Estimates, from a fitted model

# ML-estimated room-temperature thermal conductivity [W/m·K]; ML-estimated formation energy [eV/atom]; ML-estimated bulk modulus [GPa]; ML-estimated highest phonon frequency [cm⁻¹]; ML-estimated modulus of rigidity [GPa]
CeFe4Ge12 is 2.79 -0.22 110 311 69
Mo9Te11 is 2.73 -0.28 35.0 263 14.7
AgMoS2 is 2.06 -0.61 81 446 32.6
ScI3 (R-3, rhombohedral) is 1.23 -1.40 14.0 246 9.5
Eu3VPb is 1.19 -0.39 32.7 159 19.3
LiSc0.97Er0.03F4 is 4.81 -3.94 75 526 35.5
LiBiTe2 is 0.70 -0.54 30.4 203 16.8
CdEuBi2 is 12.1 -0.59 40.9 123 18.1
AlSbSe3 is 0.98 -0.62 25.3 381 13.0
Ba3W2N6 (I4/mmm, tetragonal) is 3.65 -0.96 89 921 39.7
Pb0.96Sr0.04S is 1.70 -0.56 53 80.3 29.7
RbAg19Se15P2 is 0.249 -0.22 40.9 340 11.1
CeCuSeO is 2.17 -2.21 84 386 37.1
Zn2NF is 6.3 -1.15 104 638 40.7
K3La3Zn2W6O26 is 1.79 -2.58 88 916 35.4
LiBrO3 is 1.43 -0.74 30.4 823 19.4
AgCsI2 is 0.262 -1.07 13.6 120 5.5
Zr3V2Sn4 is 3.08 -0.52 111 281 66
I41/a Lu0.9LiY0.1F4 is 4.18 -4.03 86 497 35.6
Li0.8GaAg0.2Se2 is 1.91 -0.93 41.5 365 19.1
Zn0.7Be0.3Se is 5.3 -0.90 72 495 33.9
SrMgFe6Sn4 is 4.73 -0.15 86 300 46.0
Tl9SbSe6 is 0.312 -0.34 23.2 181 9.6
Ho0.99Se0.01Fe4P12 is 7.6 -0.57 153 505 122
Ho2Rh3Si is 20.5 -0.99 154 337 62
FeSbS2O is 2.24 -0.73 39.2 586 21.3
GaCu3Se4 is 10.1 -0.38 68 240 20.1
Ta0.84Nb0.16C is 45.8 -0.74 339 650 220
AlFeF6 (Fm-3m, cubic) is 5.7 -3.20 52 694 49.8
K2CuSi2S6 is 1.05 -1.06 26.0 621 12.0
Nd3GaS6 is 1.42 -2.03 74 365 33.3
TiAuS4 is 3.09 -0.71 36.1 449 21.0